In0.125Al0.4375Ga0.4375P0.875Sb0.125/AlAsP (P content 37.5%) heterostructure, pseudomorphic on AlAs0.75P0.25(110)
functional: ML-HSE06 with spin–orbit coupling
remark: this method failed a lab check
CBO (AlAs0.625P0.375 relative to In0.125Al0.4375Ga0.4375P0.875Sb0.125): -0.2 eV

CdSSe (Se content 18.75%)/GaAsP (P content 50%) heterostructure, pseudomorphic on InP(001)
functional: ML-HSE06 with spin–orbit coupling
remark: this method failed a lab check
CBO (GaAs0.5P0.5 relative to CdS0.8125Se0.1875): 0.5 eV

In0.125Al0.625Ga0.25N/AlGaN (Al content 18.75%) heterostructure, pseudomorphic on AlN(0001)
functional: ML-HSE06 with spin–orbit coupling
remark: this method failed a lab check
CBO (Al0.1875Ga0.8125N relative to In0.125Al0.625Ga0.25N): 0.0 eV

Al0.875Ga0.125N/In0.3125Al0.6875N on Al0.75Ga0.25N(0001)
functional: ML-HSE06 with spin–orbit coupling
remark: this method failed a lab check
CBO (In0.3125Al0.6875N relative to Al0.875Ga0.125N): -1.5 eV